Estimated by a model fitted to DFT

{"compound": "C2/m NbSb2(001) on I4/mmm Ca4Sb2O(001)", "method": "surrogate r²SCAN+rVV10", "remark": "this method failed a lab check: work of separation", "work of separation [J/m²]": 1.1}
{"compound": "Heusler Co₂MnGe(100)/cubic LaRh₂(111) junction", "method": "surrogate r²SCAN+rVV10", "work of separation [J/m²]": 3.2}
{"compound": "P4/mmm MnIr(110) on I-42d CdSnP2(110)", "method": "surrogate r²SCAN+rVV10", "remark": "this method failed a lab check: work of separation", "work of separation [J/m²]": 2.6}
{"compound": "α-Pt₂Si(100)/tetragonal La₂O₂Te(103) junction", "method": "surrogate r²SCAN+rVV10", "remark": "this method failed a lab check: work of separation", "work of separation [J/m²]": 1.3}
{"compound": "rhombohedral Bi₃Se₄(0001)/stannite Cu₂CdSnTe₄(101) junction", "method": "surrogate r²SCAN+rVV10", "remark": "this method failed a lab check: work of separation", "work of separation [J/m²]": 0.4}
{"compound": "Fddd SrN6(011) on Pnnm CaCl2(010)", "method": "surrogate r²SCAN+rVV10", "work of separation [J/m²]": 0.6}
{"compound": "bcc W(100)/rhombohedral RbLuSe₂(112̄0) junction", "method": "surrogate r²SCAN+rVV10", "remark": "this method failed a lab check: work of separation", "work of separation [J/m²]": 1.4}
{"compound": "Ag(111)/KBr(001) interface", "method": "surrogate r²SCAN+rVV10", "remark": "this method failed a lab check: a work of adhesion's change between two substrates", "work of separation [J/m²]": 0.4}
{"compound": "Cmcm ZrSi2(010) on P21212 Pd7Se4(010)", "method": "surrogate r²SCAN+rVV10", "work of separation [J/m²]": 3.8}
{"compound": "tetragonal Hf₃Te₂(001)/tetragonal NbPd₃(001) junction", "method": "surrogate r²SCAN+rVV10", "work of separation [J/m²]": 1.5}
{"compound": "monoclinic Ta₆S(001)/A15 Nb₃Au(110) junction", "method": "surrogate r²SCAN+rVV10", "work of separation [J/m²]": 5.7}
{"compound": "orthorhombic Bi₂S₃(100)/γ-AgI(110) junction", "method": "surrogate r²SCAN+rVV10", "work of separation [J/m²]": 0.3}
{"compound": "fcc Au(111)/Cu3Au-type PaIr₃(100) junction", "method": "surrogate r²SCAN+rVV10", "work of separation [J/m²]": 2.9}
{"compound": "cubic LuRh₂(111)/cubic TbHg(111) junction", "method": "surrogate r²SCAN+rVV10", "work of separation [J/m²]": 3.9}
{"compound": "rhombohedral Al₂O₃(0001)/cubic YN(100) junction", "method": "surrogate r²SCAN+rVV10", "work of separation [J/m²]": 1.9}
{"compound": "ZrSi2-type HfGe₂(010)/tetragonal MnPd(101) junction", "method": "surrogate r²SCAN+rVV10", "work of separation [J/m²]": 3}